Predictions of a model fitted to DFT for real and hypothetical materials:

formula & space group & case & theory & remark & result \\
\hline
tetragonal NiF$_2$(110)/tetragonal CuGaS$_2$(101) heterostructure & - & - & ML-r2SCAN+rVV10 with HSE06 band edges & - & valence offset (film less substrate) -2.9 eV \\
YMgSc$_8$Au$_2$ & C2/c, No. 15 & - & ML-r²SCAN & - & predicted band gap 0.0 eV \\
amorphous In20S47Se33 & - & - & ML-r2SCAN+rVV10 & a learned potential made the glass & Young's modulus 22 GPa \\
Zn$_2$GeO$_4$ (zinc orthogermanate) & Pnma, No. 62 & (100) facet, from the bulk band edges & ML-r²SCAN & - & ionization potential 7.0 eV \\
amorphous Ca37Ga27Zn23Si13 oxide & - & - & ML-r2SCAN+rVV10 & a learned potential made the glass & Young's modulus 80 GPa \\
Sc$_8$CoPt$_2$ & I-4, No. 82 & (110) facet & ML-r²SCAN & - & surface energy 1.3 J/m² \\
TaY on amorphous HfO2 with 4.5 O/nm² between them & - & - & ML-r²SCAN & a learned potential made the glass; this method failed a lab check & effective work function 3.3 eV \\
Cs$_3$CaHg$_2$F$_9$ & P-3m1, No. 164 & - & ML-HSE & - & predicted band gap 4.1 eV \\
Ge$_{0.875}$Sn$_{0.125}$/Sn, coherently strained to (110)-oriented Ge & - & - & ML-HSE06+SOC & this method failed a lab check & electron barrier from the first layer into the second 0.0 eV \\
amorphous Lu0.8Zr0.2O1.6 on GaN & - & - & ML-r2SCAN with hybrid band edges & a learned potential made the glass; this method failed a lab check & electron barrier 1.5 eV \\
Ba (elemental barium) & P6$_3$/mmc, No. 194 & isolated Ni solute atom & ML-r²SCAN & - & heat of solution from its element 0.8 eV \\
tetragonal AgGaSe$_2$(101)/monoclinic V$_2$O$_5$(001) stack & - & - & ML-r2SCAN+rVV10 & this method failed a lab check & work of separation 0.4 J/m² \\
CuBe$_2$CoO$_4$ & Imm2, No. 44 & - & ML-r2SCAN+U and HSE06 & - & static dielectric constant 9 \\
LaHfCa$_2$Sn$_2$ & P-3m1, No. 164 & - & ML-r²SCAN & - & plasma frequency 2.3 eV \\
amorphous Si15Te36S32Ge17 & - & - & ML-r2SCAN+rVV10 & a learned potential made the glass & density 3.8 g/cm³ \\
Ge(SeO3)2 & P21/c & interstitial H & ML-HSE & further charges may be stable & transition level above valence band (0/-1) 4.1 eV \\
RbNbO$_3$ (rubidium niobate) & Fd-3m, No. 227 & - & ML-HSE & - & formation energy -2.5 eV per atom \\
Zr8Co3Zn & C222 & - & ML-r²SCAN & - & plasma frequency 2.1 eV \\
Pnma ThS2(001) on Pm-3m MgAu(110), fit 4 & - & - & ML-r2SCAN+rVV10 & this method failed a lab check & work of separation 1.2 J/m² \\
RhSnF$_7$ & Pnna, No. 52 & - & ML-r²SCAN & - & hole mass 14 m_e \\
PbTeO3 & P21/c & at 300 K & ML-r²SCAN & - & isotopically pure lattice thermal conductivity 1.0 W/(m K) \\
GaYN$_2$ & Pmc2$_1$, No. 26 & substitutional B impurity at the N site (B$_\text{N}$), in the growth that favours it most & ML-r2SCAN with HSE06 band edges & further charges may be stable & formation energy with Fermi level in mid gap 3.5 eV \\
TiN(001)/LaGaO$_3$(100) interface & - & - & ML-r2SCAN+rVV10 & this method failed a lab check & work of separation 1.5 J/m² \\
KBr & I4/mmm & - & ML-r2SCAN+rVV10 & - & mean electron effective mass 0.4 electron masses \\
Ba3ScBiSb2 & C2/m & (310) surface & ML-r²SCAN & - & ionization potential 3.4 eV \\
trigonal EuSr$_{3}$N$_{2}$I$_{2}$ & P3m1 & (11$\bar{2}$0) surface plane & ML-r²SCAN & - & surface energy 0.5 J/m² \\
amorphous Hf$_{0.84}$Mg$_{0.16}$O$_{0.92}$N$_{0.61}$ & - & - & ML-r2SCAN+rVV10 & a learned potential made the glass & density 9.2 g/cm³ \\
β-Al$_{1.25}$In$_{0.5}$Ga$_{0.25}$O$_3$/β-In$_{0.25}$Ga$_{1.75}$O$_3$, coherently strained to (−201)-oriented β-In$_{0.5}$Ga$_{1.5}$O$_3$ & - & - & an ML model of a dielectric-dependent hybrid+SOC & this method failed a lab check & electron barrier from the first layer into the second -0.7 eV \\
Sr$_3$Mg$_{32}$ZnPb$_2$ & Cmmm, No. 65 & - & ML-r²SCAN & - & shear modulus 24 GPa \\
Li$_3$GaRh$_2$O$_6$ & C2/m, No. 12 & - & ML-r²SCAN & - & electronic permittivity by r2SCAN 5.2 \\
CuAlHfS$_4$ & Imma, No. 74 & neutral S vacancy (V$_\text{S}$), S-rich & ML-r²SCAN & - & formation energy 3.1 eV \\
Zn$_{49}$Al$_{14}$Si$_{37}$ glass (at.%) & - & - & ML-r²SCAN & a learned potential made the glass & density 4.7 g/cm³ \\